(100)-oriented Ni6GeO8 surface (Fm-3m, no. 225); ML-r²SCAN+U; surface energy 1.15 J/m^2